Estimates, from a fitted model

For each compound: ML-estimated band gap [electron volts]; ML-estimated formation enthalpy [eV atom⁻¹]; ML-estimated average atomic volume [Å³]; ML-estimated hardness [gigapascals]; ML-estimated thermal conductivity [W/(m K)]
Ni₀.₀₄Mn₀.₉₆ZnGe₂N₄ (#33): 2.60 -0.38 11.88 12 12
Mg1 S7 Zn6 (#216): 3.76 -1.1 20.1 2.3 6.1
Ba0.9Sr0.1Y2S4: 2.92 -2.4 25.1 3.3 1.7
Bi₂Te₀.₁₆S₂.₈₄: 1.02 -0.30 25.7 1.2 0.68
Lu2TeSe3S3: 1.32 -1.2 24.0 2.0 2.4
C1 F3 Na1 O3 S1: 7.48 -1.7 14.66 1.0 1.3
Ba1 La4 S15 Ti4 (#165): 1.14 -2.0 21.9 2.7 0.65
TbAs₀.₉Ge₀.₁Te: 0.50 -1.3 25.3 3.6 1.1